ML estimates for known or invented materials.

When Zr6Cu2C (space group P21/c) is calculated with ML-DFT-PBEsol, the estimated bandgap energy is 0.00 eV.
When a-SiO₂/(Po,Zr)Ox/a-HfO₂ (Po:Zr = 75:25 in the interlayer) is calculated with ML-DFT-r2SCAN (remark: a learned potential made the glass; this method failed a lab check; the HfO2 is largely crystalline), the threshold voltage shift ΔVth is -0.782 V.
We ran an ML model of a dielectric-dependent hybrid + SOC on β-Al1.5Ga0.5O3/β-AlGaO3 on β-Al0.5Ga1.5O3(001) (remark: this method failed a lab check) and found that its valence band step from β-AlGaO₃ to β-Al₁.₅Ga₀.₅O₃ is -0.17 eV.
We ran ML-DFT-HSE06 on ordered CsTa₃Se₁.₅S₁.₅ (space group P31m, no. 157) and found that its estimated bandgap energy is 0.00 eV.
We ran ML-r2SCAN+rVV10 on Na₄PbO₄ (space group P2₁/c, no. 14) and found that its hole eff. mass is 11.6 m_0.
We ran ML-r2SCAN+rVV10 on the PdTe(101̄0) [P6₃/mmc]/CdO(100) [Fm3̄m] interface (remark: this method failed a lab check) and found that its work of separation per unit area is 0.57 J/m^2.
We ran ML-DFT-r2SCAN on crystalline Nb3HfC4 on amorphous Al2O3 with 4.5 O/nm² between them (remark: a learned potential made the glass; this method failed a lab check) and found that its Φm,eff is 4.06 eV.
When the interface of β-(InₓGa₁₋ₓ)₂O₃ (x = 0.125) with β-Al₁.₂₅In₀.₅Ga₀.₂₅O₃, pseudomorphic on β-Al₀.₅In₀.₅GaO₃(001) is calculated with an ML model of a dielectric-dependent hybrid + SOC (remark: this method failed a lab check), the conduction band step from β-In₀.₂₅Ga₁.₇₅O₃ to β-Al₁.₂₅In₀.₅Ga₀.₂₅O₃ is 0.60 eV.
When the CaF₂(110) [Fm3̄m]/Ge(110) [Fd3̄m] interface, fit 4 is calculated with ML-r2SCAN+rVV10 (remark: this method failed a lab check), the work of separation per unit area is 0.50 J/m^2.
We ran ML-r2SCAN+rVV10 on two-layer NaCoI₄O₁₂ (remark: this method failed a lab check) and found that its separation energy per unit area is 0.673 J/m^2.
When Sn(100) in contact with Ta₃N₅(110) is calculated with ML-r2SCAN+rVV10 (remark: this method failed a lab check), the interface separation energy is 0.80 J/m^2.
When melt-quenched amorphous Si–Ca–Al–B–O (18.2 at.% Si, 8 at.% Ca, 6.8 at.% Al, 4.9 at.% B and 62 at.% O) is calculated with ML-r2SCAN+rVV10 (remark: a learned potential made the glass), the Young modulus is 67 GPa.
When ZrTiO₃ (space group Pbca, no. 61) is calculated with ML-DFT-HSE06, the electronic part of the relative permittivity (εel) is 7.10.
We ran ML-r2SCAN+rVV10 with HSE06 band edges on Ru(0001) on B2O3(01−11) (trigonal boria structure) and found that its φBn is 3.37 eV.
We ran ML-r2SCAN+rVV10 on melt-quenched amorphous Si–Hf–Nb–O (22.1 at.% Si, 8.9 at.% Hf, 2 at.% Nb and 67 at.% O) (remark: a learned potential made the glass) and found that its Young modulus is 71 GPa.
We ran ML-r2SCAN with HSE06 band edges on Pt3In on CdS(000-1) (remark: this method failed a lab check) and found that its φBn is 0.38 eV.
We ran ML-r2SCAN+rVV10 on C2/c Ta2O5(111) on R-3m YOF(01-12) (remark: this method failed a lab check) and found that its work of separation per unit area is 1.36 J/m^2.
When Ti6Ta2Mo (space group P-3) is calculated with ML-DFT-r2SCAN, the plasma frequency is 2.63 eV.
We ran ML-r2SCAN+rVV10 with HSE06 band edges on CaMoO₄(101) [I4₁/a] grown on Ba₂SnO₄(001) [I4/mmm] and found that its valence band step from Ba₂SnO₄ to CaMoO₄ is -1.34 eV.
When the (01-15) surface of NaMoCrAl2C2 (space group R-3m) is calculated with ML-DFT-r2SCAN, the DFT-r2SCAN adsorption energy of atomic oxygen is -2.07 eV.
When a Zn vacancy defect in KZnInTe₃ (space group Cm, no. 8) (Δμ at the growth limit of lowest defect ΔHf) is calculated with ML-r2SCAN+rVV10 with HSE06 band edges (remark: further charges may be stable), the defect formation energy at mid-gap is 0.55 eV.
When substitutional O on the F site in BaCuSF (space group P4/nmm, no. 129) (Δμ at the growth limit of lowest defect ΔHf) is calculated with ML-r2SCAN with HSE06 band edges (remark: further charges may be stable), the defect formation energy at mid-gap is -0.03 eV.
When CaF₂(110) [Fm3̄m] grown on MoTe₂(0001) [P6₃/mmc] is calculated with ML-r2SCAN+rVV10 with HSE06 band edges, the valence band step from MoTe₂ to CaF₂ is -3.89 eV.
We ran ML-DFT-r2SCAN on a-SiO₂/(Ta,Zr)Ox/a-HfO₂ (Ta:Zr = 75:25 in the interlayer) (remark: a learned potential made the glass; this method failed a lab check; the HfO2 is largely crystalline) and found that its threshold voltage shift ΔVth is -0.155 V.
We ran ML-r2SCAN on a learned potential's paths on Y vacancy migration in LiBaYSe₃ (space group Cc, no. 9) (ion charge: 2, path: the easiest) and found that its diffusion energy barrier is 1.78 eV.
We ran ML-r2SCAN+rVV10 on amorphous Al61N39 at 2.360 g/cm³ (remark: a learned potential made the glass) and found that its Young modulus is 208 GPa.
When Ba₂NiPt₃Si₄ (space group P4̄m2, no. 115) is calculated with ML-DFT-r2SCAN, the estimated bandgap energy is 0.00 eV.
When Tl3Pr2AlO6 (space group P1) is calculated with ML-r2SCAN+rVV10, the effective mass of electrons is 0.62 m_0.
We ran an ML model of the study of adsorption in HSE06 (starting from r2SCAN's structures) on the (101̄10) face of Cs₅ZrN₄ (space group R3̄m, no. 166) and found that its ΔE_Cl* (HSE06) is -1.99 eV.
When a Co(111) [Fm3̄m] contact on Ge₃As₄(101̄0) [P6₃/m] is calculated with ML-r2SCAN+rVV10 with HSE06 band edges (remark: this method failed a lab check), the φBn is 0.57 eV.
We ran ML-RPBE on the (101̄0) face of Ti₂CAs (space group P6₃/mmc, no. 194) and found that its ΔE_O (RPBE) is -0.22 eV.
We ran ML-r2SCAN and r2SCAN+rVV10 on Ba₃TiSe₅ (space group I4/mcm, no. 140) and found that its electronic part of the relative permittivity (εel) is 6.37.